Estimates for ideal, clean interfaces

## cubic HfN(100) on top of cubic InAs(100)
ML-predicted r²SCAN+rVV10 results
remark: this method failed a lab check: work of separation
ideal work of separation: 1.7 J m⁻²

## delafossite PtCoO₂(0001) on top of wurtzite-derived Mg₂PN₃(100)
ML-predicted r²SCAN+rVV10 results
remark: this method failed a lab check: work of separation
ideal work of separation: 2.8 J m⁻²

## orthorhombic LaFeO₃(110) on top of tetragonal SnO₂(101)
ML-predicted r²SCAN+rVV10 results
ideal work of separation: 2 J m⁻²

## P4/mbm Hf3Ge2(100) on P41212 SiO2(001)
ML-predicted r²SCAN+rVV10 results
remark: this method failed a lab check: work of separation
ideal work of separation: 2.9 J m⁻²

## I4/m Nb4N5(100) on P-3m1 PtS2(0001)
ML-predicted r²SCAN+rVV10 results
remark: this method failed a lab check: work of separation
ideal work of separation: 1.1 J m⁻²

## GaSe(0001) [P6₃/mmc] on top of rhombohedral CsICl₂(011̄2)
ML-predicted r²SCAN+rVV10 results
ideal work of separation: 0.2 J m⁻²

## body-centered cubic K(110) on top of hexagonal CuS(0001)
ML-predicted r²SCAN+rVV10 results
ideal work of separation: 1.4 J m⁻²

## hexagonal Hf₂S(0001) on top of pyrite-type PdSb₂(111)
ML-predicted r²SCAN+rVV10 results
ideal work of separation: 3.6 J m⁻²